However they are worded, all statements below give machine-learned estimates of the named method's results, not calculations or measurements. Some random noise has been added.

We report the surrogate r2SCAN interfacial segregation energy for Co (hcp) on Si(001) with substitutional Mg on the Si site at the interface (remark: an idealized interface) as -3.7 eV.
Note that the surrogate r2SCAN segregation energy (best interface site versus semiconductor bulk, negative values favour pile-up) for the P_Ge substitutional defect at the buried interface of Pd2Si (Fe2P type)-covered Ge(111) (remark: an idealized interface) is -1.5 eV.
As for Al at a site normally held by Si at the interface that Si(110) forms with Lu (remark: an idealized interface), the interfacial segregation energy with surrogate r2SCAN comes out at -1.01 eV.
The predicted minimum segregation energy (interface minus semiconductor interior, at the most favourable site) for Zn on a host lattice site located at the SiGe(001)/NbIr boundary (remark: an idealized interface), using surrogate r2SCAN, is about -1.3 eV.
For the amorphous HfO2/Si3Ge(001) interface with P substituting for Si (remark: an idealized interface; a learned potential made the glass), we find the surrogate r2SCAN best-site segregation energy (interface minus semiconductor interior) to be -0.8 eV.
The surrogate r2SCAN dopant segregation energy (best interface site relative to the semiconductor interior, negative if the interface is preferred) for the amorphous Al2Hf2O7/Si(001) heterointerface hosting substitutional Be (remark: an idealized interface; a learned potential made the glass) is -1.38 eV.
Surrogate r2SCAN | one Pd atom in an interstitial position sitting between the BaSi (relaxed from COD 2311051) film and the Ge(111) surface (remark: an idealized interface) | dopant segregation energy | -2.1 eV
Evaluating the segregation energy per atom (most stable interface position minus a position inside the semiconductor) for Zn on the Si sublattice at the boundary between SiGe(001) and a film of Nb5Si3 (remark: an idealized interface) with surrogate r2SCAN gives about -1.1 eV.
The surrogate r2SCAN segregation energy for a substitutional N atom at an interface site in the Ni3Ge/Si(111) stack (remark: an idealized interface) is -1.5 eV.
We consider one S atom in an interstitial position at the interface of Si(110) with an overlayer of HfZn2 (remark: an idealized interface), for which the surrogate r2SCAN segregation energy (energy change on moving the dopant from inside the semiconductor to its most stable interface site) is -3.3 eV.
For the solute segregation energy (energy with the dopant at its preferred interface site less that with it in the semiconductor) for Se on a host lattice site at the buried interface of Sc5Si3-covered SiGe(001) (remark: an idealized interface), the surrogate r2SCAN value is -3.4 eV.
